# Output of a DFT surrogate for real and hypothetical materials (not calculations)

Task: estimate the ML-r2SCAN with HSE06 band edges result for a Si-for-Al substitution (Si_Al) in orthorhombic AlY3O6 (Cmc21, #36) (under the most favorable growth conditions for the defect) (remark: further charges may be stable).
Answer: formation energy at the VBM for charge state +1 -3.87 eV

Q: What does ML-r2SCAN+rVV10 with HSE06 band edges give for F on Se's site in HfAl6InP3Se12 (Cc) (in the growth that favours it most) (remark: further charges may be stable)?
A: The formation energy at the VBM for charge state +1 is 0.36 eV.

Q: What does ML-r2SCAN with HSE06 band edges give for a Ni-for-Zn substitution (Ni_Zn) in tetragonal ZnBeGe2As4 (I-4, #82) (under the most favorable growth conditions for the defect) (remark: further charges may be stable)?
A: The formation energy at the VBM for charge state +1 is 0.97 eV.

Q: What does ML-r2SCAN with HSE06 band edges give for a H interstitial defect (H_i) in monoclinic CaTe2O5 (P21/c, #14) (under the most favorable growth conditions for the defect) (remark: further charges may be stable)?
A: The formation energy at the VBM for charge state +1 is -1.79 eV.

Task: estimate the ML-r2SCAN+rVV10 with HSE06 band edges result for an Au atom occupying a Te lattice site in Sb₂TeSe₂ (R3m) (growth conditions giving the lowest defect formation energy) (remark: further charges may be stable).
Answer: formation energy at the VBM for charge state +1 1.04 eV

Task: estimate the ML-r2SCAN with HSE06 band edges result for an O vacancy (V_O) in rhombohedral zinc metatitanate (R3c, #161) (under the most favorable growth conditions for the defect) (remark: further charges may be stable).
Answer: formation energy at the VBM for charge state +1 -1.05 eV

Q: What does ML-r2SCAN with HSE06 band edges give for a Po-for-N substitution (Po_N) in cubic gallium nitride (F-43m, #216) (under the most favorable growth conditions for the defect) (remark: further charges may be stable)?
A: The formation energy at the VBM for charge state +1 is 3.70 eV.

Q: What does ML-r2SCAN with HSE06 band edges give for a H interstitial defect (H_i) in cubic Al5Bi3O12 (Ia-3d, #230) (under the most favorable growth conditions for the defect) (remark: further charges may be stable)?
A: The formation energy at the VBM for charge state +1 is -1.03 eV.

Task: estimate the ML-r2SCAN with HSE06 band edges result for a H interstitial defect (H_i) in monoclinic CdCu2GeSe2S2 (C2, #5) (under the most favorable growth conditions for the defect) (remark: further charges may be stable).
Answer: formation energy at the VBM for charge state +1 0.92 eV

Q: What does ML-r2SCAN with HSE06 band edges give for Sb on O's site in Ca3Mg3CuHgO8 (Cm) (in the growth that favours it most) (remark: further charges may be stable)?
A: The formation energy at the VBM for charge state +1 is 4.43 eV.

Task: estimate the ML-r2SCAN with HSE06 band edges result for Zn on Ga's site in GaSc(BO3)2 (R-3) (in the growth that favours it most) (remark: further charges may be stable).
Answer: formation energy at the VBM for charge state +1 1.77 eV

Q: What does ML-r2SCAN+rVV10 with HSE06 band edges give for a native S interstitial (S_i) in tetragonal In2SeS2 (I41md, #109) (under the most favorable growth conditions for the defect) (remark: further charges may be stable)?
A: The formation energy at the VBM for charge state +1 is 0.46 eV.

Task: estimate the ML-r2SCAN with HSE06 band edges result for a N-for-O substitution (N_O) in zircon-type holmium arsenate (under the most favorable growth conditions for the defect) (remark: further charges may be stable).
Answer: formation energy at the VBM for charge state +1 2.01 eV

Q: What does ML-r2SCAN with HSE06 band edges give for a H interstitial defect (H_i) in monoclinic tantalum oxynitride (P21/c, #14) (under the most favorable growth conditions for the defect) (remark: further charges may be stable)?
A: The formation energy at the VBM for charge state +1 is -0.92 eV.

Task: estimate the ML-r2SCAN with HSE06 band edges result for C on O's site in Ca9ZnCu2O12 (C2/m) (in the growth that favours it most) (remark: further charges may be stable).
Answer: formation energy at the VBM for charge state +1 4.76 eV

Task: estimate the ML-r2SCAN with HSE06 band edges result for a Te vacancy (V_Te) in tetragonal Cu2La2O2TeS (P4mm, #99) (under the most favorable growth conditions for the defect) (remark: further charges may be stable).
Answer: formation energy at the VBM for charge state +1 1.78 eV

Q: What does ML-r2SCAN with HSE06 band edges give for a N-for-O substitution (N_O) in cubic LuAG (Ia-3d, #230) (under the most favorable growth conditions for the defect) (remark: further charges may be stable)?
A: The formation energy at the VBM for charge state +1 is 0.79 eV.

Task: estimate the ML-r2SCAN with HSE06 band edges result for a F-for-O substitution (F_O) in monoclinic dicalcium silicate (P21/c, #14) (under the most favorable growth conditions for the defect) (remark: further charges may be stable).
Answer: formation energy at the VBM for charge state +1 -3.04 eV

Q: What does ML-r2SCAN with HSE06 band edges give for a La vacancy (V_La) in rhombohedral LaOH (R-3m, #166) (under the most favorable growth conditions for the defect) (remark: further charges may be stable)?
A: The formation energy at the VBM for charge state +1 is 4.09 eV.

Task: estimate the ML-r2SCAN with HSE06 band edges result for a H interstitial defect (H_i) in monoclinic TaMgLaSrO6 (Pc, #7) (under the most favorable growth conditions for the defect) (remark: further charges may be stable).
Answer: formation energy at the VBM for charge state +1 -1.79 eV

Task: estimate the ML-r2SCAN+rVV10 with HSE06 band edges result for As on the Pa site (As_Pa) in trigonal PaCsAs2 (P-3m1, #164) (under the most favorable growth conditions for the defect) (remark: further charges may be stable).
Answer: formation energy at the VBM for charge state +1 1.66 eV

Q: What does ML-r2SCAN with HSE06 band edges give for Al on Mg's site in CaMgGe2O6 (C2/c) (in the growth that favours it most) (remark: further charges may be stable)?
A: The formation energy at the VBM for charge state +1 is -3.19 eV.

Task: estimate the ML-r2SCAN+rVV10 with HSE06 band edges result for a H interstitial defect (H_i) in monoclinic arsenic selenide (C2/m, #12) (under the most favorable growth conditions for the defect) (remark: further charges may be stable).
Answer: formation energy at the VBM for charge state +1 0.74 eV

Q: What does ML-r2SCAN+rVV10 with HSE06 band edges give for a Ni-for-In substitution (Ni_In) in triclinic In5Tm9TeS20 (P1, #1) (under the most favorable growth conditions for the defect) (remark: further charges may be stable)?
A: The formation energy at the VBM for charge state +1 is 1.16 eV.